1. NaCa3SiS3 (space group #217), (211) slab, from the bulk band edges: ML-r²SCAN+rVV10 ionization energy 3.82 eV
2. YZrRu6B4 (space group Pmmm), (112) surface: ML-r²SCAN adsorption energy of H by r2SCAN -1.05 eV
3. Rh3Hf on an Al2O3 substrate, with 7 O/nm² at the interface: ML-r²SCAN (remark: a learned potential made the glass) unrelaxed work of separation 3.01 J/m²
4. TbCu3B (space group #221): ML-PBEsol phonon-limited resistivity at 300 K 26.4 μΩ cm
5. amorphous 35.7Y2O3·45BaO·15.5La2O3·3.9Al2O3: ML-r²SCAN (remark: a learned potential made the glass) static dielectric constant 18.4
6. BaSb2O6 (barium metaantimonate) (space group #162), neutral oxygen vacancy, O-rich: ML-HSE06 formation energy 3.90 eV
7. β-Al0.5In0.25Ga1.25O3/β-Al1.5Ga0.5O3 on β-AlGaO3(001): an ML model of a dielectric-dependent hybrid+SOC (remark: this method failed a lab check) electron barrier from the first layer into the second 1.23 eV
8. BeSe (beryllium selenide) (space group #216), copper replacing beryllium, in the growth that favours it most: ML-r²SCAN with HSE06 band edges (remark: further charges may be stable) formation energy with Fermi level in mid gap 0.17 eV
9. V6Hf3Ru (space group #11): ML-r²SCAN estimated band gap 0.00 eV
10. La15Y5Te6C2 (space group #121): ML-r²SCAN+rVV10 plasma frequency 1.67 eV
11. ScWN3 (space group Ama2): ML-r²SCAN (remark: without LO-TO splitting) highest zone-center phonon frequency 977 cm-1
12. VBrCl2 (space group #2), (011) slab, from the bulk band edges: ML-HSE06 ionization energy 7.82 eV
13. amorphous W48Co31P21: ML-r²SCAN (remark: a learned potential made the glass) density 14.08 g/cm³
14. Mn7Pd9 (space group #139), (101) slab: ML-r²SCAN work function 4.29 eV
15. Mg7ScZn4Pd8 (space group #71): ML-r²SCAN plasma frequency 5.13 eV
16. Zr (zirconium) (space group #191), isolated Al solute atom: ML-r²SCAN heat of solution from its element -0.75 eV